Estimates, from a fitted model

Columns: ML-estimated band gap [electronvolts]; ML-estimated ΔH_f [eV/atom]
CsLaGa4S8 3.40 -1.31
BiP0.96As0.04 0.37 0.00
Ta2Pt3Se9 0.70 -0.61
Gd7S6Cl9 3.70 -2.52
S0.94Te0.06 (P3121) 2.43 -0.01
RbGeTaS5 1.83 -0.98
Eu6WO12 3.11 -3.30
Rb2HfSb6 0.53 -0.40
InSb4S8 1.62 -0.35
Ag3NbSe4 2.05 -0.45
GeS0.38Se0.62 1.32 -0.31
Tl4PbO3 1.40 -0.73
CdIn2Se2.5Te1.5 1.54 -0.58
K8Rb3Hg2P5 1.26 -0.47
Sc2In3P3Se3 (Pmm2) 1.32 -0.96
Zn(ClO3)2 6.94 -0.42
YMo14.4S1.6O44 2.10 -1.99
Li3Mg(BiO2)5 3.09 -1.64
InN0.9O0.1 1.08 -0.20
Zn0.94Cu0.06O2 3.14 -1.06
CsSrCO3F 6.36 -2.64
Tl2PbSCl2 (Cmc21) 2.02 -0.85
Ce15Ga8N25 2.57 -1.45
YPS0.95Te0.05 1.34 -1.73
AgMg0.05Zn0.95F3 4.52 -2.06
TbYO3 5.41 -3.89
La0.8Bi1.2S3 1.10 -1.17
Mn1.3TeCo1.7O6 2.14 -1.56
MnC2(SBr)2 2.75 -0.24
LiMgVO3.96S0.04 (Cmcm) 3.42 -2.66
Ga7N3As4 1.24 -0.40
Ce3InSnS7 (P63) 1.86 -1.76